Machine-learning estimates for materials that may not exist

formula & space group & system & functional & remark & result \\
\hline
Cu2 Ga2 S3 Se1 & C2 & selenium vacancy & ML-r2SCAN with HSE06 band edges & further charges may be stable & ε(0/1−) − E$_{v}$ 1.49 eV \\
HfTh4Al2Bi2C2 & P1 & - & ML-DFT (r2SCAN) & - & E$_{form}$ -0.60 eV per atom \\
tetraarsenic triselenide & Pnma & (102) surface & ML-r2SCAN+rVV10 & - & E$_{vac}$ − E$_{VBM}$ 5.51 eV \\
Hf1 O8 Se8 Zr7 & R3 & - & ML-hybrid DFT (HSE06) & - & high-frequency dielectric constant ε$_{∞}$ 7.59 \\
hafnium nickel phosphide HfNiP$_{2}$ & Ccc2 & - & ML-DFT (r2SCAN) & without LO-TO splitting & maximum zone-center phonon frequency (no LO-TO splitting) 386 cm^-1 \\
Al4 Ga2 La4 Ni1 Sc2 & P4mm & - & ML-DFT (r2SCAN) & - & predicted band-gap energy 0.00 eV \\
BaMg$_{9}$Cd$_{2}$ intermetallic & I4$_{1}$/amd & (112) surface & ML-DFT (r2SCAN) & - & work function Φ 3.37 eV \\
barium iridium molybdenum oxide Ba$_{3}$Ir$_{2}$MoO$_{9}$ & P6$_{3}$/mmc & - & ML-r2SCAN, quasi-harmonic to first order & - & mean linear thermal expansion coefficient at 300 K from r2SCAN 8.9 ppm/°C \\
amorphous Ge–Sc–Ta–O–N (19.9 at.% Ge, 8.7 at.% Sc, 7.6 at.% Ta, 47.9 at.% O and 16 at.% N) & - & - & ML-DFT (r2SCAN) & a learned potential made the glass & ΔE$_{form}$ -2.16 eV per atom \\
amorphous GeSiTe (atomic ratio Ge:Si:Te = 4:21:75) & - & - & ML-r2SCAN+rVV10 & a learned potential made the glass & elastic modulus 16.6 GPa \\
potassium tantalum tungsten oxide KTaWO$_{6}$ & Ima2 & - & ML-DFT (r2SCAN) & - & effective mass of electrons 2.47 m_0 \\
TiPt$_{8}$/AlGaN$_{2}$(10$\bar{1}$0) contact & - & - & ML-r2SCAN with HSE06 band edges & this method failed a lab check & electron injection barrier 2.00 eV \\
Ba3PbTiS6 & R-3c & - & ML-hybrid DFT (HSE06) & - & predicted band-gap energy 1.60 eV \\
Ca2ScRh4As3 & P-4m2 & - & ML-DFT (r2SCAN) & - & ω$_{p}$ 2.72 eV \\
KBi(C$_{2}$O$_{4}$)$_{2}$·5H$_{2}$O & Fdd2 & - & ML-r2SCAN+rVV10 & - & effective mass of electrons 8.1 m_0 \\
amorphous Fe53La33B14 oxide & - & - & ML-DFT (r2SCAN) & a learned potential made the glass & static dielectric constant 17.4 \\